Neural-network predictions for real and hypothetical materials (not calculations):

Compound; Symmetry; System; Functional; Remark; Result
(10-11)-oriented MgZnAs surface; P-3m1, #164; -; ML-r2SCAN+rVV10; -; electron work function 3.48 eV
ZrGe2(010) (Cmcm) grown on Zn2SnO4(001) (Imma) [spinel (100)]; -; -; ML-r2SCAN+rVV10; this method failed a lab check; separation work 2.24 J m-2
ZrSe3; P21/m; interstitial Na, in the growth that favours it most; ML-r2SCAN+rVV10 with HSE06 band edges; further charges may be stable; formation energy ΔEf with the Fermi level at the center of the bandgap 0.76 eV
Sc5Co4Ag; P4/mmm, #123; neutral Sc-site vacancy, Sc-rich chemical potentials; ML-DFT-r2SCAN; -; formation energy 2.63 eV
(001)-oriented Ir5B3 surface; I4/mcm, #140; -; an ML model of the study of adsorption in HSE06+D4 (starting from r2SCAN's structures); -; H adsorption energy (HSE06+D4) -0.75 eV
Ca3Cd3In4Se6S3; Pnma, #62; -; ML-DFT-r2SCAN; -; electron band mass 0.38 m_0
Sn-Si-W-O glass (cation ratio Sn:Si:W = 60:28:12); -; -; ML-r2SCAN+rVV10; a learned potential made the glass; volumetric mass density 5.27 g/cc
Rh(110) (Fm-3m) on top of RbDyO2(0001) (R-3m); -; -; ML-r2SCAN+rVV10 with HSE06 band edges; "this method failed a lab check; 4f levels left out"; Schottky barrier to the conduction band 4.35 eV
amorphous Al2O3 with a largely disordered SrMg overlayer; -; -; ML-DFT-r2SCAN; a learned potential made the glass; unrelaxed work of separation 2.68 J m-2
Ca3LaSe4; Cmmm, #65; -; ML-DFT-r2SCAN; -; predicted VBM–CBM gap 0.00 eV
La2Ag2O2TeSe; P4mm, #99; Fe substitutional on O; ML-DD-RSH-CAM; further charges may be stable; transition level ε(0/-1) measured from the VBM 1.54 eV
skutterudite iridium triarsenide; -; Al substitutional on As, under the most favorable growth conditions for the defect; ML-r2SCAN with HSE06 band edges; further charges may be stable; formation energy ΔEf with the Fermi level at the center of the bandgap 0.47 eV
Ta4Al3V6Ag5; P-3m1; (0001) surface; ML-RPBE; -; E_ads of OOH (RPBE) 4.00 eV
amorphous Ga0.9Hf0.1O1.13N0.28 on InGaAs2; -; -; ML-r2SCAN with hybrid band edges; "a learned potential made the glass; this method failed a lab check"; conduction-edge offset (Ga0.9Hf0.1O1.13N0.28 relative to InGaAs2) 0.91 eV
Cd2GaGe2AsP4; Imm2, #44; temperature: 300; ML-DFT-r2SCAN; -; r2SCAN-BTE orientationally averaged lattice thermal conductivity at room temperature in the isotopically pure limit 14.0 W m⁻¹ K⁻¹
CdTe(001)/ErS interface; -; -; ML-r2SCAN with HSE06 band edges; "this method failed a lab check; 4f levels left out"; Schottky barrier to the conduction band 0.30 eV
HfIrSi; Pnma, #62; -; ML-DFT-PBEsol; -; bulk elastic modulus 231 GPa
CsHgSnS3; C2/m, #12; -; ML-r2SCAN+rVV10; -; r2SCAN-BTE orientationally averaged lattice thermal conductivity at room temperature in the isotopically pure limit 0.51 W m⁻¹ K⁻¹
ZnGe4O9; C2, #5; Ru substitutional on Ge, under the most favorable growth conditions for the defect; ML-r2SCAN with HSE06 band edges; further charges may be stable; formation energy ΔEf with the Fermi level at the center of the bandgap 1.21 eV
β-Al0.75Ga1.25O3/β-AlIn0.5Ga0.5O3 on β-Al0.25Ga1.75O3(010); -; -; an ML model of a dielectric-dependent hybrid with spin–orbit coupling; this method failed a lab check; Ec(β-AlIn0.5Ga0.5O3) - Ec(β-Al0.75Ga1.25O3) -0.79 eV
LiZn(110) (Fd-3m) on top of Si3N4(10-10) (P63/m); -; -; ML-r2SCAN+rVV10 with HSE06 band edges; this method failed a lab check; Schottky barrier to the conduction band 3.49 eV
SnO2-terminated BaSnO3(001)–Pd(111) interface; -; -; ML-r2SCAN+rVV10 with HSE06 band edges; -; Schottky barrier to the conduction band 0.60 eV
Sr2ZrSnO6; P21/c, #14; -; ML-DFT-r2SCAN; -; electronic contribution to the dielectric constant 4.00
(001)-oriented V3Se2 surface; I4/mmm, #139; -; ML-RPBE; -; RPBE adsorption energy of H 0.68 eV
Tm4U12Al3GaCo16Bi4; P4/m; -; ML-DFT-r2SCAN; -; bulk elastic modulus 110 GPa
SrCa2SnTe4; P2/m, #10; -; ML-r2SCAN and r2SCAN+rVV10; -; εs 24.2
Y6Zn3O2N2Se6F2; P-1, #2; -; ML-r2SCAN+rVV10; -; shear modulus 45.0 GPa
In0.125Ga0.875As0.1875Sb0.8125/MgS0.5Se0.1875Te0.3125 on InP(110); -; -; ML-HSE06 with spin–orbit coupling; this method failed a lab check; Ev(In0.125Ga0.875As0.1875Sb0.8125) - Ev(MgS0.5Se0.1875Te0.3125) 2.01 eV
Y (yttrium); P63/mmc, #194; dilute Nb impurity; ML-DFT-r2SCAN; -; enthalpy of solution from the pure element 1.20 eV
(0001)-oriented YSc4Al8Bi3O24 surface; P-3m1, #164; -; ML-DFT-r2SCAN; -; IP 5.23 eV
Ta2Co on BeTe(001); -; -; ML-r2SCAN with HSE06 band edges; this method failed a lab check; Schottky barrier to the conduction band 2.08 eV
ScZr2Hf; Pmmn, #59; -; ML-DFT-r2SCAN; -; Drude plasma frequency 3.21 eV